In place of calculations or measurements, all entries below give a machine-learned model's estimate of what the named method would yield. Some random noise has been added.

The ML-r2SCAN value of the minimum segregation energy (interface minus semiconductor interior, at the most favourable site) for interstitial Ti at an interface site in the Sc5Si3 (Mn5Si3 type)/Si(111) stack (remark: an idealized interface) is -1.8 eV.
Property: segregation energy (minimum dopant energy over interface sites minus its energy within the semiconductor); system: one B atom in place of a host Si atom at the interface between EuSi2 and Si(110) (remark: an idealized interface); ML-r2SCAN value: -1.1 eV.
Entry for a substitutional In atom at the plane of contact between YGa and Si(111) (remark: an idealized interface): ML-r2SCAN interface segregation energy (lowest-energy interface site minus semiconductor bulk site) = -1.39 eV.
Applied to the Ni interstitial at the interface between NbNi3 and Si(001) (remark: an idealized interface), ML-r2SCAN gives the segregation energy per atom (most stable interface position minus a position inside the semiconductor) as about -1.48 eV.
